A fitted model's guesses (not first-principles results).

[ML-r2SCAN + SOC] SnNaRb₃O₄ [P2₁/c]: conduction-band spin-splitting constant α = 0.000 eV Å
[ML-r2SCAN + SOC] HgAlNbLaBaF₁₄ [Pm]: conduction-band spin-splitting constant α = 0.069 eV Å
[ML-r2SCAN + SOC] FeNiP6 [Pna21]: conduction-band spin-splitting constant α = 0.079 eV Å
[ML-r2SCAN + SOC] MgCl2 [P21]: conduction-band spin-splitting constant α = 0.060 eV Å
[ML-r2SCAN + SOC] Si₁₈H₂₀Mn₂O₁₂ [P1̄]: conduction-band spin-splitting constant α = 0.000 eV Å
[ML-r2SCAN + SOC] C₂₁H₁₂BrN₃O [P1̄]: conduction-band spin-splitting constant α = 0.000 eV Å
[ML-r2SCAN + SOC] CsI₂ [I4/mmm]: conduction-band spin-splitting constant α = 0.000 eV Å
[ML-r2SCAN + SOC] Y₂U₂O₁₃Te₂ [P1̄]: conduction-band spin-splitting constant α = 0.000 eV Å